Surrogate-model predictions

Pbam Y4C5(010) on P21/c LaTaO4(011) by ML-r2SCAN+rVV10 (remark: this method failed a lab check: work of separation) => ideal work of separation (W_sep) 1.61 J/m2
Ni2B(101) (I4/mcm) grown on MgO(100) (Fm-3m) by ML-r2SCAN+rVV10 (remark: this method failed a lab check: work of separation) => ideal work of separation (W_sep) 1 J/m2
CaF2(111) (Fm-3m) grown on InS(010) (Pnnm) by ML-r2SCAN+rVV10 => ideal work of separation (W_sep) 0.45 J/m2
SrO(100) (Fm-3m) grown on Cs2S3(010) (Cmc21) by ML-r2SCAN+rVV10 => ideal work of separation (W_sep) 0.29 J/m2